Estimates for ideal, clean interfaces

Compound; Method; Remark; Work of separation [J m⁻²]
cubic DyH₂(111) with a tetragonal Nb₃B₂(110) overlayer; ML-estimated r2SCAN+rVV10; -; 2.7
fcc Pd(110) with a tetragonal TiAl₃(112) overlayer; ML-estimated r2SCAN+rVV10; -; 4.3
Fm-3m PrH2(110) on P-3m1 MgBr2(0001); ML-estimated r2SCAN+rVV10; this method failed a lab check: work of separation; 0.3
P63/mmc Zr(0001) on I41md NbP(001); ML-estimated r2SCAN+rVV10; -; 4.3
kesterite Cu₂ZnSnS₄(100) with a tetragonal Cr₅B₃(101) overlayer; ML-estimated r2SCAN+rVV10; this method failed a lab check: work of separation; 2.9
cubic KMgF₃(100) with a cubic ZnS(110) overlayer; ML-estimated r2SCAN+rVV10; -; 0.3
hexagonal LaGa₂(0001) with a hexagonal Be(10-11) overlayer; ML-estimated r2SCAN+rVV10; -; 2.4
wurtzite CuI(10-10) with a fcc Pd(110) overlayer; ML-estimated r2SCAN+rVV10; this method failed a lab check: work of separation; 1.8
TiAl(101) in contact with ZrN(001) (rock salt structure); ML-estimated r2SCAN+rVV10; this method has passed no lab check, and failed one on pairs that react; 2.3
hexagonal Al₅C₃N(0001) with a hexagonal WS₂(0001) overlayer; ML-estimated r2SCAN+rVV10; -; 0.6
orthorhombic Nb₅B₆(010) with a cubic NbC(100) overlayer; ML-estimated r2SCAN+rVV10; -; 5.7
hexagonal Nb₂AlC(10-10) with a hexagonal Ti₂GaC(10-10) overlayer; ML-estimated r2SCAN+rVV10; -; 4.7